Machine-learning estimates for materials that may not exist (not calculations).

Within ML-r²SCAN with hybrid band edges, the MoSe₂ monolayer/amorphous Zn₀.₇Zr₀.₃O₁.₃ interface (remark: a learned potential made the glass; this method failed a lab check) is found to have an electron tunneling barrier of 1.01 eV.
Within ML-r²SCAN with hybrid band edges, the InAlAs₂/amorphous Ti₂Y₂O₇ interface (remark: a learned potential made the glass; this method failed a lab check) is found to have an electron tunneling barrier of 1.08 eV.
the WSe₂ monolayer/amorphous Si₀.₇Ta₀.₃O₁.₃₁N₀.₅₆ interface was studied in ML-r²SCAN with hybrid band edges (remark: a learned potential made the glass; this method failed a lab check), where its electron tunneling barrier equals 0.77 eV.
the GaN/amorphous Sc₀.₇Hf₀.₃O₁.₂N₀.₃ interface was studied in ML-r²SCAN with hybrid band edges (remark: a learned potential made the glass; this method failed a lab check), where its electron tunneling barrier equals 1.30 eV.